Values estimated by a neural network for materials that may not exist (not first-principles results)

| Compound | Space group | Theory | ΔHf [eV atom⁻¹] |
|---|---|---|---|
| Al1 Pd1 Y4 Zn2 | #123 | ML-DFT-r2SCAN | -0.53 |
| Bi6 Ru1 W1 | #12 | ML-r2SCAN+rVV10 | 0.18 |
| C14H10I4 | #4 | ML-r2SCAN+rVV10 | 0.10 |
| Ag4 Al1 Ga1 Y6 | #12 | ML-DFT-r2SCAN | -0.37 |